1. Pt6Al3Ga2Si (P21), (112) surface: ML-GGA-PBEsol vacuum work function 4.75 eV
2. TlPd₅As(111) surface (P4/mmm): ML-r²SCAN vacuum work function 4.62 eV